# A fitted model's guesses for known or invented materials

We ran an ML model of a dielectric-dependent hybrid with spin–orbit coupling on the β-(Al₀.₃₇₅Ga₀.₆₂₅)₂O₃/β-Al₁.₅In₀.₂₅Ga₀.₂₅O₃ heterojunction, coherently strained to (010)-oriented β-Al₁.₅Ga₀.₅O₃ (remark: this method failed a lab check) and found that its valence band lineup (β-Al₀.₇₅Ga₁.₂₅O₃ measured from β-Al₁.₅In₀.₂₅Ga₀.₂₅O₃) is 0.2 eV.
We ran an ML model of a dielectric-dependent hybrid with spin–orbit coupling on PbZrO3/BaTiO3 on KNbO3(001) (remark: this method failed a lab check) and found that its valence band lineup (PbZrO₃ measured from BaTiO₃) is 0.6 eV.
We ran an ML model of a dielectric-dependent hybrid with spin–orbit coupling on the CaSnO₃/NaTaO₃ heterojunction, coherently strained to (001)-oriented BaTiO₃ (remark: this method failed a lab check) and found that its valence band lineup (CaSnO₃ measured from NaTaO₃) is -0.6 eV.
When the PbZrO₃/BaTiO₃ heterojunction, coherently strained to (001)-oriented SrHf₀.₅Ti₀.₅O₃ is calculated with an ML model of a dielectric-dependent hybrid with spin–orbit coupling (remark: this method failed a lab check), the valence band lineup (PbZrO₃ measured from BaTiO₃) is 0.6 eV.
We ran an ML model of a dielectric-dependent hybrid with spin–orbit coupling on Ba0.5Sr0.5Sn0.5Ge0.5O3/Ba0.5Sr0.5TiO3 on NaNbO3(001) (remark: this method failed a lab check) and found that its valence band lineup (Ba₀.₅Sr₀.₅Sn₀.₅Ge₀.₅O₃ measured from Ba₀.₅Sr₀.₅TiO₃) is -0.6 eV.
When the LaScO₃/YGa₀.₂₅Lu₀.₇₅O₃ heterojunction, coherently strained to (001)-oriented BaHf₀.₂₅Ge₀.₇₅O₃ is calculated with an ML model of a dielectric-dependent hybrid with spin–orbit coupling (remark: this method failed a lab check), the valence band lineup (LaScO₃ measured from YGa₀.₂₅Lu₀.₇₅O₃) is -0.3 eV.
When the CaHfO₃/Y₀.₅Bi₀.₅ScO₃ heterojunction, coherently strained to (001)-oriented BaHf₀.₂₅Ti₀.₇₅O₃ is calculated with an ML model of a dielectric-dependent hybrid with spin–orbit coupling (remark: this method failed a lab check), the valence band lineup (CaHfO₃ measured from Y₀.₅Bi₀.₅ScO₃) is -1.3 eV.
When BaTiO3/SrHfO3 on K0.5Ag0.5NbO3(001) is calculated with an ML model of a dielectric-dependent hybrid with spin–orbit coupling (remark: this method failed a lab check), the valence band lineup (BaTiO₃ measured from SrHfO₃) is 0.8 eV.